# A fitted model's guesses for possibly hypothetical materials

Compound; Functional; Remark; Ideal work of separation [J/m2]
BL Sr2CoO2Br2; ML-r2SCAN+rVV10; this method failed a lab check; 0.334